Values estimated by a neural network for possibly hypothetical materials (not first-principles results)

ML-r2SCAN+rVV10 with HSE06 band edges run on NbIr(101) on top of Ba₂PdF₆(100) (remark: this method failed a lab check) finished: Schottky barrier to the conduction band = 1.17 eV
ML-r2SCAN run on (111̄) SrRu₃S₉ surface (P2₁/m) finished: γ_surf = 0.71 J/m2
ML-r2SCAN+rVV10 run on RbCuThTe₃ (Cmcm) finished: bulk modulus K = 24.9 GPa
ML-r2SCAN+U run on K3Ni3IO8 (R-3m) finished: effective hole mass = 6.8 m₀